compound & space group & system & method & remark & result \\
\hline
BeBr$_{9}$CaKPb$_{2}$(011) & #2 & - & ML-r2SCAN+rVV10 & - & IP 6.97 eV \\
CdP$_{2}$ & #96 & substitutional In impurity at the P site, in the growth limit that most favours this defect & ML-r2SCAN with HSE06 band edges & further charges may be stable & midgap formation energy 1.84 eV \\
AlBaHSn & #156 & H monovacancy & ML-r2SCAN with HSE06 band edges & further charges may be stable & E(+1/0) - E$_{VBM}$ 0.59 eV \\
H$_{6}$Mg$_{2}$O$_{8}$P$_{16}$ & #12 & P monovacancy & ML-DD-RSH-CAM & further charges may be stable & acceptor ionization energy (0/−1) 2.20 eV \\
La2O3 & Ia-3 & Ba on O's site & ML-DD-RSH-CAM & further charges may be stable & acceptor ionization energy (0/−1) 5.37 eV \\
monolayer WSi2N4 on Ru(0001) & - & - & ML-r2SCAN+rVV10 & - & W$_{ad}$ (unrelaxed) 0.50 J/m² \\
high-temperature clinopyroxene CrLiO$_{6}$Si$_{2}$ & - & - & ML-r2SCAN+U and HSE06 & - & ε$_{inf}$ 3.11 \\
BaRhAuGaSn & P4/mmm & - & ML-r²SCAN & - & formation energy per atom -0.62 eV/atom \\
VO(PO4) & Pnma & - & ML-HSE06 & - & ε$_{inf}$ 3.68 \\
GeO$_{5}$Pb$_{3}$ & #4 & substitutional Tl impurity at the Pb site & ML-r2SCAN with HSE06 band edges & further charges may be stable & acceptor ionization energy (0/−1) 0.91 eV \\
amorphous Al86B7Ga7 & - & - & ML-r²SCAN & a learned potential made the glass & ΔE$_{form}$ 0.07 eV/atom \\
melt-quenched amorphous Si$_{63}$Al$_{7}$Te$_{30}$ & - & - & ML-r2SCAN with HSE06's shift & a learned potential made the glass; this method failed a lab check & estimated optical band gap E$_{g}$ from the Tauc plot 1.07 eV \\
Ga(010)/MgO(001) (rock salt structure) stack & - & - & ML-r2SCAN+rVV10 with HSE06 band edges & - & barrier height Φ$_{Bn}$ 4.43 eV \\
BaF$_{4}$Ni & #36 & V$_{\mathrm{Ba}}$ migration, ion charge: 2, path: the easiest & ML-HSE06 on a learned potential's paths & - & diffusion energy barrier 1.56 eV \\
Mg5Ga2 on Ge(111) & - & - & ML-r2SCAN with HSE06 band edges & this method failed a lab check & barrier height Φ$_{Bn}$ 0.54 eV \\
melt-quenched amorphous 29.2Al$_{2}$O$_{3}$–46.2GeO$_{2}$–18.5Y$_{2}$O$_{3}$–6.2Sc$_{2}$O$_{3}$ (mol%) & - & - & ML-r²SCAN & a learned potential made the glass & energy of formation per atom -3.00 eV/atom \\